ML estimates.

crystal & symmetry & system & method & remark & result \\
\hline
O5 Y2 Zn2 & Pnma & - & ML-r2SCAN meta-GGA & without LO-TO splitting & highest Γ-point phonon frequency 643 cm-1 \\
BeZrS2 & P63/mmc & - & ML-r2SCAN meta-GGA & - & modulus of rigidity (G) 75 GPa \\
a-HfO2–crystalline Ti3ScN4 interface, interfacial oxygen 7 nm⁻² & - & - & ML-r2SCAN meta-GGA & a learned potential made the glass; this method failed a lab check & effective workfunction Φ_eff 4.7 eV \\
La1 Nb3 O9(0001) surface & P-3c1 & - & ML-r2SCAN meta-GGA & - & γ_surf 0.8 J/m2 \\
B1 Hf4 O3 & Pm-3m & - & ML-PBEsol with spin–orbit coupling & - & ρ(300 K) 28 uOhm cm \\
K2Na11RhCl16 & P21 & - & ML-r²SCAN+D4 & without LO-TO splitting & highest Γ-point phonon frequency 293 cm-1 \\
Ag2SiS3(10-1) (P2_1/c)/Li2O(111) (Fm-3m) heterojunction & - & - & ML-r²SCAN+rVV10 with HSE06 band edges & - & barrier height for holes going from Ag2SiS3 to Li2O -0.2 eV \\
Ca2 H8 Hf1 & P-3m1 & - & ML-DFT (PBEsol) & - & bulk elastic modulus 61 GPa \\
C12H16N2O12 & P-1 & - & ML-r2SCAN meta-GGA & - & r2SCAN high-frequency relative permittivity 2.7 \\
N4 Sc3 Te12 Y9 & P1 & - & ML-r2SCAN meta-GGA & without LO-TO splitting & highest Γ-point phonon frequency 619 cm-1 \\
Li4 Mg1 N8 U3 & R-3m & - & ML-r2SCAN meta-GGA & - & mh* 1.9 m_e \\
TbIn3F6 & R3 & - & ML-r2SCAN meta-GGA & - & static dielectric constant ε0 19 \\
F7 Pt1 Sc1 & P2_1/c & - & ML-r2SCAN meta-GGA & - & static dielectric constant ε0 7 \\
Ba1 Ca2 Os1 Pb4 S9 & P2_1/m & - & ML-r2SCAN meta-GGA & - & r2SCAN high-frequency relative permittivity 9 \\
O3 Te1 Zn4(110) surface & P-43m & - & ML-r2SCAN meta-GGA & - & γ_surf 0.5 J/m2 \\
ScGe2(010) (Cmcm) on top of BN(0001) (P6_3/mmc) & - & - & ML-r²SCAN+rVV10 with HSE06 band edges & this method failed a lab check & φBn 1.5 eV \\
Co2Rh & P-3m1 & (01-12) surface & ML-r2SCAN meta-GGA & - & electron work function 4.7 eV \\
Ta2Ni contact to Ga2AsSb(001) & - & - & ML-r2SCAN meta-GGA & - & specific interface energy γi 0.7 J/m2 \\
Ga0.45Se0.38Ge0.1Te0.07 glass & - & - & ML-r²SCAN with HSE06's shift & a learned potential made the glass; this method failed a lab check & estimated Eg (Tauc) 1.2 eV \\
BaZn(CO3)F2 & P63/m & Ta on Zn's site & ML-r²SCAN with HSE06 band edges & further charges may be stable & ε(-1/0) − Ev 6.1 eV \\
Sr(111) on GaN(11−20) & - & - & ML-r²SCAN+rVV10 with HSE06 band edges & - & φBn 1.0 eV \\
Mo2 Pt1 Ta1 Ti8(132) surface & Imm2 & - & ML-r2SCAN meta-GGA & - & ΔE_OH* (r2SCAN) -2.6 eV \\
ordered Ge0.4375Si0.5625 & Pm & Al replacing Ge, under the most favorable growth conditions for the defect & ML-r²SCAN with HSE06 band edges & further charges may be stable & formation energy (EF = Eg/2) 0.3 eV \\
Th2O2S & P-3m1 & (10-10) surface & ML-RPBE & - & ΔE_H (RPBE) -0.6 eV \\
Ca2Mg4Al4AsP7 & P-1 & - & ML-r2SCAN meta-GGA & - & electronic dielectric constant 7.6 \\
V5Ni3Ir3W14 & R-3m & - & ML-r2SCAN meta-GGA & - & enthalpy of formation -0.1 eV/atom \\
O10 Sc2 Se3 & P2_1/c & N replacing O & ML-r²SCAN with HSE06 band edges & further charges may be stable & ε(0/+1) − Ev 1.7 eV \\
RuAl(110) on ZnTiO3(0001) (ilmenite structure) & - & - & ML-r²SCAN+rVV10 & this method failed a lab check & interfacial cleavage energy 1.3 J/m2 \\
Ni1 O6 Ra2 W1(001) surface & P-1 & - & ML-r²SCAN+U & - & VBM depth below vacuum 4.1 eV \\
Bi3 O3 Sc2 Se6 Y1 & I-42m & - & ML-r2SCAN meta-GGA & - & enthalpy of formation -1.8 eV/atom \\
Ni(111) on Li2CO3(001) (zabuyelite structure) & - & - & ML-r²SCAN+rVV10 with HSE06 band edges & - & φBn 4.1 eV \\
Ag1 Li1 O11 Ta4 & R-3c & - & ML-HSE06 hybrid DFT & - & electronic dielectric constant 4.8 \\